Estimates, from a fitted model

Table. ML-estimated volume per atom [Å³ per atom].
VCdH₄C₆O₅F is 11.13
SiH11Hg5ClO is 14.14
F₂ILa₆NZr₇ is 24.9
Br₄H₁₀HgN₂O is 14.38
Mn₃Sb₀.₂As₀.₈ is 14.41
KSmP₃.₉₂V₀.₀₈O₁₂ (C2/c) is 13.54
CCa₂Ga₂Hf₄O₁₆S₂ is 13.63
F₁₂Nb₂Ni is 13.60
AsHo₆Mg₂₃ is 24.5
F₁₂I₂O₂₀S₆Sr₃ is 14.61
Al₃H₆NaO₁₄Se₂ (R3̄m) is 9.35
BaCrO₆Se₂ is 15.41
Mg13Ti10H12O34F10 is 10.46
Cr0.1Fe1.9TeO3F2 is 13.06
Cl₁₈Cs₂GeNb₆ is 24.6
Br₄H₂Hf₆I₂S₄Tl (Pnma) is 23.8
F₃K₃Mo₂O₆ is 16.01
defect chalcopyrite Al₂HgTe₄ is 31.3
CaH₅C₃ClO₄ is 10.78
GaH₆Rb₃ is 19.24
EuKSiTe₄ (P2₁2₁2₁) is 34.9
K₃₂O₁₆Rb₄Se₄Si is 25.5
Be₂O₆SbY is 10.71
KCuZr0.2Hf0.8S3 (Cmcm) is 21.2